A fitted model's guesses for real and hypothetical materials.

According to an ML model of the study of adsorption in HSE06+D4 (starting from r2SCAN's structures), the ordered Zr0.25Ti0.75C (01-18) surface (space group R-3m) has a HSE06-D4 Ead of O of -0.22 eV.

At the ML model of the study of adsorption in HSE06 (starting from r2SCAN+rVV10's structures) level, the TiNi2Sb2 (103) surface (space group I4/mmm) shows an E_ads of CO (HSE06) of -1.37 eV.

According to an ML model of the study of adsorption in HSE06+D4 (starting from r2SCAN's structures), the (0001) surface of Ta3Ho2C4 (space group P63/mmc) has a HSE06-D4 Ead of Cl of -3.40 eV.

At the ML-RPBE level, the Ba2Cu (210) surface (space group Pnma) shows an E_ads(N) from RPBE of -0.71 eV.